# A fitted model's guesses (not simulated directly)

With ML-r2SCANh, we obtain for MgZrN2 (R-3m) an electronic part of the relative permittivity (ε_el) of 7.1.